HgO6PtTe (20-21) surface [P-31c, trigonal], from the bulk band edges
functional: ML-DFT-HSE06
E_vac − E_VBM: 8.01 eV

Al4Rh3Sc [Im-3m, cubic]
functional: ML-DFT-r2SCAN
predicted E_gap: 0.00 eV

Ba6Ga2O11Tc [F-43m, cubic]
functional: ML-DFT-r2SCAN
B_0: 93 GPa

CePt2Si2 [P4/nmm, tetragonal]
functional: ML-DFT-r2SCAN
predicted E_gap: 0.00 eV

Al2BrCa3GaNa4O12 (010) surface [Cc, monoclinic]
functional: ML-DFT-r2SCAN
surface energy γ: 0.96 J/m²

Al2Ga3 (01-12) surface [R-3m, rhombohedral]
functional: ML-DFT-r2SCAN
workfunction: 4.18 eV

amorphous SiO2/HfO2 with an oxide layer of 75% Ba and 25% Yb
functional: ML-DFT-r2SCAN
remark: a learned potential made the glass; this method failed a lab check; the HfO2 is largely crystalline
threshold voltage shift ΔV_th: -1.164 V

Al (001) in contact with α-cristobalite-structured SiO2 (111)
functional: ML-r2SCAN+rVV10 with HSE06 band edges
Schottky barrier height for electrons: 4.20 eV

YIn3 on Si(001)
functional: ML-r2SCAN with HSE06 band edges
remark: this method failed a lab check
Schottky barrier height for electrons: 0.16 eV

fluorite-type NiSi2 (110)/hexagonal CdSe (10-10) Schottky contact
functional: ML-r2SCAN+rVV10 with HSE06 band edges
remark: this method failed a lab check
Schottky barrier height for electrons: 0.12 eV

amorphous Mg26As39Se35
functional: ML-r2SCAN+rVV10
remark: a learned potential made the glass
mass density (ρ): 4.19 g/cm3

CsCu2TaS4 [Ama2]
functional: ML-DFT-r2SCAN
isotopically pure average lattice thermal conductivity at 300 K (r2SCAN, BTE): 0.84 W m⁻¹ K⁻¹

BaTiO3/K0.5Na0.5NbO3 on LaScO3(001)
functional: an ML model of a dielectric-dependent hybrid + SOC
remark: this method failed a lab check
valence-band edge of the first layer above that of the second layer: 0.08 eV

amorphous Fe59P22Si19
functional: ML-DFT-r2SCAN
remark: a learned potential made the glass
mass density (ρ): 6.38 g/cm3

BF4H5O2 [P2_1/c, monoclinic]
functional: ML-r2SCAN+rVV10
electron band mass: 0.61 mₑ

amorphous Ag40H60 (mass density 2.048 g cm⁻³)
functional: ML-r2SCAN+rVV10
remark: a learned potential made the glass
Young's modulus (Y): 70 GPa

CaFeTe2Cl [Imm2]
functional: ML-DFT-HSE06
electronic part of the relative permittivity (ε_el): 8.4

ErGa3N4O3SiSr [P6_3mc, hexagonal]
functional: ML-r2SCANh
static dielectric constant κ: 12.2

PbGeO3/SrTiO3 heterojunction on SrGeO3(001)
functional: an ML model of a dielectric-dependent hybrid + SOC
remark: this method failed a lab check
valence-band edge of the first layer above that of the second layer: 0.60 eV

K2TiGe2O7 [C2/c], at 300 K
functional: ML-DFT-r2SCAN
κ_L (isotopically pure): 1.98 W m⁻¹ K⁻¹

Ti5NbRh4 [P4/mmm]
functional: ML-DFT-r2SCAN
bulk resistivity at room temperature: 38.9 μΩ·cm

MoS2 [P63/mmc], F on S's site
functional: ML-DD-RSH-CAM
remark: further charges may be stable
(0/1-) defect level above the top of the valence band: 1.36 eV

Rh (111) in contact with N-ended tungsten carbide-structured TaN (10−12)
functional: ML-r2SCAN+rVV10
remark: this method failed a lab check
ideal work of separation: 2.77 J/m²

amorphous 56.2TeO2–31.5ZrO2–10.1Al2O3–2.2Nb2O5 (mol%)
functional: ML-r2SCAN+rVV10
remark: a learned potential made the glass
Young's modulus (Y): 67 GPa

GaNH3Cl3 in bilayer form
functional: ML-r2SCAN+rVV10
remark: this method failed a lab check
W_sep: 0.252 J/m²

C (carbon) [R-3m, rhombohedral], dilute O_C
functional: ML-r2SCAN+rVV10
solution enthalpy referenced to the pure solute element: 2.93 eV

FeRuSiTi [F-43m, cubic], B_Si, at the chemical potential limit most favorable to the defect
functional: ML-r2SCAN with HSE06 band edges
remark: further charges may be stable
formation energy for E_F in the middle of the band gap: 2.27 eV

CdCoO8Sr4 [Cmmm, orthorhombic]
functional: ML-r2SCAN+U
hole effective mass m_h*: 1.95 mₑ

CaYTi2NiSe6 [Cmc21]
functional: ML-DFT-r2SCAN
predicted E_gap: 0.00 eV

Fm-3m Ag(111) on P63/mmc CuScO2(11-20), fit 3
functional: ML-r2SCAN+rVV10 with HSE06 band edges
remark: this method failed a lab check
Schottky barrier height for electrons: 2.18 eV

GeB2O3F2 [P31m], (0001) surface, from the bulk band edges
functional: ML-DFT-HSE06
E_vac − E_VBM: 7.54 eV

Ge7Ir7RhSnSr2Zr2 [P4/mmm, tetragonal]
functional: ML-DFT-r2SCAN
elastic shear modulus: 71 GPa